At the ML-DFT-r2SCAN level, Hf₄C₃Se in P6₃/mmc shows a minimum plasma frequency of 2.05 eV.
According to ML-r2SCAN+U, Ti3V4P2O12 in P21/m has a Young's modulus E of 161 GPa.
According to ML-r2SCAN+rVV10 with HSE06 band edges, interstitial Sn in SnVO3F in P21/c (in the growth that favours it most) (remark: further charges may be stable) has an energy of formation for net charge -1 with the electron chemical potential at the VBM of 6.97 eV.
At the ML-r2SCAN+rVV10 level, K₈TePb₄Br₂₂ in P1̄ shows a bulk modulus of elasticity of 15 GPa.